Calculated results with some random noise added

{"compound": "MoS2", "space_group": "P63/mmc", "system": "Zr_i(+2), bulk 2H, unpaired electrons: 2", "method": "approximate r2SCAN", "remark": "r2SCAN's barrier changed by -0.22 eV from the smaller supercell to the larger, so it may not be converged in the cell's size; The lowest form's or the saddle's largest moves, in the smaller cell and then in HSE06, add up to over 0.8 Å, so HSE06's value is less sure", "activation energy for migration (within the (0 0 1) plane) [eV]": 1.33}
{"compound": "wurtzite ZnO", "system": "substitutional Cd on the Zn sublattice diffusing with a Zn vacancy, q = -2", "method": "approximate HSE06", "activation energy for migration (in all three dimensions) [eV]": 1.12}
{"compound": "zinc-blende ZnSe", "system": "Si substituting Zn and migrating via a Zn vacancy, q = 0", "method": "approximate r2SCAN", "hopping barrier for long-range diffusion (in all three dimensions) [eV]": 2.28}
{"compound": "monoclinic ZrO2", "system": "Ta_int^+2, unpaired electrons: 1", "method": "approximate r2SCAN", "migration enthalpy (along [1 0 1]) [eV]": 3.28}
{"compound": "SiGe, ordered as zinc blende (the real alloy is random)", "system": "-1 state of Au(i)", "method": "approximate r2SCAN", "migration barrier (in all three dimensions) [eV]": 0.68}
{"compound": "CaF2", "space_group": "Fm-3m", "system": "interstitial copper diffusion, fluorite-type, charge +2, unpaired electrons: 1", "method": "approximate r2SCAN", "activation energy for migration (in all three dimensions) [eV]": 2.43}
{"compound": "GeO2", "system": "C on the O site paired with a O vacancy carrying total charge -2, α-quartz", "method": "approximate r2SCAN", "migration barrier (along [0 0 1]) [eV]": 2.57}
{"compound": "La2O3", "space_group": "P-3m1", "system": "Ni migration by the interstitial mechanism, hexagonal, charge +2, unpaired electrons: 2", "method": "approximate r2SCAN", "remark": "The lowest form's or the saddle's largest moves, in the smaller cell and then in HSE06, add up to over 0.8 Å, so HSE06's value is less sure", "migration barrier (within the (0 0 1) plane) [eV]": 1.5}
{"compound": "SiC", "space_group": "F-43m", "system": "In migration by the interstitial mechanism, 3C, charge +3", "method": "approximate r2SCAN", "migration barrier (in all three dimensions) [eV]": 4.2}
{"compound": "BeO", "space_group": "P63mc", "system": "Ti_Be–V_Be complex carrying total charge 0, wurtzite", "method": "approximate r2SCAN", "migration energy (within the (0 0 1) plane) [eV]": 2.38}
{"compound": "GaAs", "system": "mobile interstitial Ni in the 0 charge state, zinc-blende", "method": "approximate r2SCAN", "migration enthalpy (in all three dimensions) [eV]": 1.05}
{"compound": "Ga2O3", "space_group": "C2/m", "system": "migration of interstitial Cu, β-phase, charge +1", "method": "approximate r2SCAN", "long-range migration barrier (along [0 1 0]) [eV]": 0.39}
{"compound": "bixbyite Sc2O3", "system": "As atom at an interstitial site in charge state -1", "method": "approximate r2SCAN", "migration barrier (in all three dimensions) [eV]": 1.35}
{"compound": "rock-salt TaC", "system": "In_Ta + V_Ta complex", "method": "approximate r2SCAN", "kinetic barrier to long-range diffusion (in all three dimensions) [eV]": 5.21}
{"compound": "zinc-blende ZnTe", "system": "Ta interstitial carrying total charge +2, unpaired electrons: 3", "method": "approximate HSE06", "remark": "The search reached its limit of time before it had tried every likely hop, so a lower path is likelier than usual; If the spin changes on the way, to 1 unpaired electrons, the barrier in r2SCAN could be as low as 1.74 eV", "diffusion barrier (in all three dimensions) [eV]": 2.7}
{"compound": "HfSiO4", "system": "N(O) diffusing via V(O) in the -1 charge state, zircon-type", "method": "approximate r2SCAN", "remark": "At the highest saddle the closed shell isn't the lowest electronic state", "diffusion barrier (along [0 1 0]) [eV]": 4.17}
{"compound": "In2O3", "space_group": "Ia-3", "system": "Cl hopping via vacancies, bixbyite, on O's site, paired with a vacancy of O, charge +3", "method": "approximate HSE06", "kinetic barrier to long-range diffusion (in all three dimensions) [eV]": 1.95}
{"compound": "SnO2", "space_group": "P42/mnm", "system": "Cu(i) with charge +1, rutile", "method": "approximate r2SCAN", "migration barrier (along [0 0 1]) [eV]": 0.31}
{"compound": "GaN", "space_group": "P63mc", "system": "Al on interstitial sites carrying total charge +1, wurtzite", "method": "approximate r2SCAN", "energy barrier for diffusion (excluding formation) (within the (0 0 1) plane) [eV]": 1.63}
{"compound": "NiSi2", "space_group": "Fm-3m", "system": "vacancy-mediated tantalum diffusion, fluorite-type, on Ni's site, paired with a vacancy of Ni", "method": "approximate r2SCAN", "remark": "In r2SCAN the search met a form with two or more host atoms on other elements' sites, 1.7 eV under the path's top", "rate-limiting migration barrier (in all three dimensions) [eV]": 2.66}
{"compound": "BN", "space_group": "P63/mmc", "system": "migration of interstitial Sb, hexagonal, charge +1, unpaired electrons: 2", "method": "approximate HSE06", "activation energy for migration (within the (0 0 1) plane) [eV]": 0.26}
{"compound": "fcc Al", "system": "Cr_Al + V_Al complex", "method": "approximate r2SCAN", "remark": "The lowest form has the vacancy as far from the guest as the definition allows, so they may repel, and be kept together only by the definition", "energy barrier for diffusion (excluding formation) (in all three dimensions) [eV]": 2.15}
{"compound": "InP", "system": "Pt(i)(0), zinc-blende", "method": "approximate r2SCAN", "kinetic barrier to long-range diffusion (in all three dimensions) [eV]": 0.98}
{"compound": "SrTiO3", "system": "Al atom at an interstitial site in the +3 charge state, tetragonal", "method": "approximate r2SCAN", "migration barrier (in all three dimensions) [eV]": 0.45}
{"compound": "AlAs", "space_group": "F-43m", "system": "Ru(i) in charge state +2, zinc-blende", "method": "approximate r2SCAN", "remark": "At the highest saddle the closed shell isn't the lowest electronic state; If the spin changes on the way, to 2 unpaired electrons, the barrier in r2SCAN in the smaller cell could be as low as 2.23 eV; If the spin changes on the way, to 4 unpaired electrons, the barrier in r2SCAN could be as low as 2.14 eV; If the spin changes on the way, to 4 unpaired electrons, the barrier in HSE06 could be as low as 2.14 eV", "long-range migration barrier (in all three dimensions) [eV]": 2.02}